Machine-learning estimates, not calculations

Formula, Space group, Case, Theory, Remark, Result
baddeleyite-type HfO2, -, Se on O's site next to Zr on Hf's site, surrogate HSE06, shallow levels aren't counted, transition level below conduction band (+6/+4) 4.96 eV
wurtzite AlN, P63mc, interstitial Be next to Ca occupying one Al site, estimated HSE06, shallow levels aren't counted, +2/+1 ionization level above the VBM 0.12 eV
bixbyite In2O3, -, S_O-Sc_In complex, surrogate HSE06, shallow levels aren't counted, location of ε(+6/+4) above the valence band edge 0.66 eV
4H-SiC, P63mc, O_C-Sc_Si complex, ML-predicted HSE06, shallow levels aren't counted, E(0/-1) − E_VBM 2.76 eV
α-quartz SiO2, P3221, Zn on Si's site next to interstitial F, ML-HSE06, shallow levels aren't counted, location of ε(+1/0) above the valence band edge 0.68 eV
alpha-Al2O3, R-3c, substitutional Ge on the Al sublattice next to a C_i interstitial, surrogate HSE06, shallow levels aren't counted, (-1/-2) level measured from the valence band maximum 6.23 eV
monoclinic ZrO2, -, aluminum atom occupying a zirconium site paired with substitutional oxygen on the zirconium sublattice, surrogate HSE06, shallow levels aren't counted, transition level below conduction band (+1/0) 3.92 eV
"SiGe, ordered as zinc blende (the real alloy is random)", -, Fe in interstitial configuration in charge state +2, surrogate r2SCAN, -, rate-limiting migration barrier 0.66 eV